Estimated by a model fitted to DFT

VTc (110) [Pm-3m] on CuS2 (110) [Pa-3] was studied in estimated r²SCAN+rVV10, where its interface separation energy equals 3.5 J m⁻².

Cu3Au(111) on LiAlO2(100) (γ-LiAlO2 structure) was studied in estimated r²SCAN+rVV10 (remark: this method failed a lab check: a work of adhesion's change between two substrates), where its work of interfacial separation per unit area equals 0.6 J m⁻².

Pm-3n Mo3Si(111) on P4/mmm TaRu(110) was studied in estimated r²SCAN+rVV10, where its interface separation energy equals 4.7 J m⁻².

Within estimated r²SCAN+rVV10, Im-3m Nb(111) on R-3m Ba2PCl(01-12) (remark: this method failed a lab check: work of separation) is found to have an interface separation energy of 1.2 J m⁻².